Estimates, from a fitted model

For each compound: ML-estimated bulk modulus B [GPa]; ML-estimated enthalpy of formation [eV atom⁻¹]
PrRhC₃ = 147 -0.29
ScAg3H6 = 60 -0.06
YPbIO₂ = 47.0 -2.3
LaNiIn₅ = 68 -0.42
NaAs(SiO₃)₂ = 51 -2.5
KS₆P₂ = 13.9 -0.57
LiAlSi3O8 = 80 -3.2
Co₂Sb₂O₇ = 183 -1.5
NbTeBr₃ = 17.5 -0.9
SrBr₂O₁₀ = 22.0 -0.38
Fe₂.₉₂₅Ca₀.₀₈₁Mg₀.₀₆₉Al₁.₃₃Ga₀.₅₇Si₃O₁₂ = 177 -2.7
Sm₁.₉₈Bi₀.₀₂Ru₂O₇ = 191 -2.4
Pt₃C = 238 0.12
Fe2Ir2O7 (Fd-3m) = 253 -1.2
Ba₀.₉₂Ni₄Sb₈.₇Sn₃.₃ = 79 -0.33
CuPdRhSi = 192 -0.56
BaTcH9 = 23.0 -0.23
Nd₁.₈₁Bi₀.₁₉Ru₂O₇ = 179 -2.3
LaZnPd = 73 -0.69
Zr₂AlNi₉ = 179 -0.46
Rb₂Bi₂SeO₆ = 32.1 -1.4
BiCl = 20.1 -0.64
CeGeO₄ = 171 -2.8
Ti₄AlO₃ = 186 -2.2